crystal & method & remark & work per unit area to separate the interface into two free surfaces [J m-2] \\
\hline
P-3m1 BaMg2P2(0001) on Immm V3B4(110) & ML-r²SCAN+rVV10 & this method failed a lab check & 1.8 \\
cubic Au (100)/tetragonal Cu2ZnSnS4 (100) interface & ML-r²SCAN+rVV10 & this method failed a lab check & 1.3 \\
Im-3m Ra(100) on Fm-3m LaP(100) & ML-r²SCAN+rVV10 & this method failed a lab check & 0.8 \\
trigonal Si3N4 (10-10)/cubic Mo (100) interface & ML-r²SCAN+rVV10 & this method failed a lab check & 3.8 \\
orthorhombic Hf3AlN (001)/orthorhombic BeO2H2 (011) interface & ML-r²SCAN+rVV10 & this method failed a lab check & 1.1 \\
orthorhombic YScO3 (001)/rhombohedral BaTiO3 (11-20) interface & ML-r²SCAN+rVV10 & this method failed a lab check & 2.9 \\
orthorhombic PtGe2 (101)/cubic NbFeSb (100) interface, fit 2 & ML-r²SCAN+rVV10 & this method failed a lab check & 2.8 \\
orthorhombic Zr3AlN (010)/cubic RuSi (110) interface & ML-r²SCAN+rVV10 & this method failed a lab check & 4.4 \\
Pm-3m LaCd(100) on P63/mmc AlTi4N3(0001) & ML-r²SCAN+rVV10 & this method failed a lab check & 2.9 \\
cubic LuMg (110)/cubic Bi4Si3O12 (100) interface & ML-r²SCAN+rVV10 & this method failed a lab check & 3.4 \\
orthorhombic LaBO3 (011)/rhombohedral RbDyS2 (0001) interface & ML-r²SCAN+rVV10 & this method failed a lab check & 0.7 \\
cubic CaO (100)/orthorhombic Sb2Se3 (101) interface, fit 2 & ML-r²SCAN+rVV10 & this method failed a lab check & 0.3 \\
Fm-3m Mg2Sn(111) on I-42m Zr3GeO8(103) & ML-r²SCAN+rVV10 & this method failed a lab check & 1.7 \\
cubic ScAl3 (100)/orthorhombic AgCd2GaS4 (110) interface & ML-r²SCAN+rVV10 & this method failed a lab check & 1.2 \\
cubic YB12 (100)/cubic ZnTe (110) interface & ML-r²SCAN+rVV10 & this method failed a lab check & 1.0 \\
Cmcm TiSi2(010) on Fm-3m Rh(111) & ML-r²SCAN+rVV10 & this method failed a lab check & 5.2 \\
tetragonal TiGa3 (112)/cubic Si (110) interface & ML-r²SCAN+rVV10 & this method failed a lab check & 2.3 \\
hexagonal Pd2Si (0001)/cubic SrS (100) interface, fit 2 & ML-r²SCAN+rVV10 & this method failed a lab check & 1.0 \\
orthorhombic CrB4 (100)/rhombohedral MoS2 (0001) interface & ML-r²SCAN+rVV10 & this method failed a lab check & 1.7 \\
orthorhombic Ag3Sn (100)/cubic BAs (110) interface & ML-r²SCAN+rVV10 & this method failed a lab check & 1.2 \\
I-42d CuGaTe2(110) on P42/mnm SnO2(100), fit 2 & ML-r²SCAN+rVV10 & this method failed a lab check & 0.7 \\
Im-3m Na(110) on F-43m GaN(110) & ML-r²SCAN+rVV10 & this method failed a lab check & 1.1 \\
tetragonal Cu2ZnGeSe4 (001)/orthorhombic W2C (101) interface & ML-r²SCAN+rVV10 & this method failed a lab check & 2.6 \\
tetragonal MoSi2 (001)/tetragonal LaSF (001) interface & ML-r²SCAN+rVV10 & this method failed a lab check & 1.0 \\